Machine-learning estimates, not calculations

Ag (111) bonded to Sc-terminated ScB2 (0001) / ML-predicted r²SCAN+rVV10 (remark: this method has passed no lab check, and failed one on pairs that react) / work of separation 2.75 J/m²
Pm-3m SrMg(111) on Pnnm InS(101) / ML-predicted r²SCAN+rVV10 (remark: this method failed a lab check: work of separation) / work of separation 1.76 J/m²